The ML-estimated transverse sound velocity v_T exhibited by BaCoC (space group C2/c) is 2.09 km/s.

The room-temperature ML-estimated energy gap in Ba3ScHO4 is 4.37 eV.

pretty sure the ML-estimated volume per atom V₀ of AgDy3S5 is 23 Å³

Just to confirm, the room-temperature ML-estimated enthalpy of formation of rhombohedral HoOI (space group R-3m) is -3.02 eV per atom.

Ag2Mo3Hg3O13 — ML-estimated formation enthalpy: -1.30 eV/atom

Right, the ML-estimated static dielectric constant of CaTa4S11 is 28.8.

Similarly, the ML-estimated thermal conductivity of cubic Mn21B6As2 (Fm-3m) is 6.7 W/(m K).

Recall: the ML-estimated volume per atom of CdCu4H11C10N2 is 11.25 Å³.

The ML-estimated melting point T_m of SmIO is of order 1700 kelvin.

// KCaF3: ML-estimated elastic constant C11 is 107 gigapascals

Update: Cd0.12Ga0.88Sb0.95Te0.05 ML-estimated fundamental gap is 0.75 electron volts.

SnGeO | ML-estimated direct energy gap | 1.52 eV

Caption: BaLi8Sc2S10 unit cell. ML-estimated mean atomic volume: 19.10 Å³.

Inset: Ca2TiO4; ML-estimated thermal conductivity = 5.4 W/(m K).

For Mn2.99Ni0.01In (P-43m): ML-estimated lattice parameter a ≈ 0.4971 nm

RT ML-estimated volume per atom of MoBr4 (I41/amd): 27.3 Å³ per atom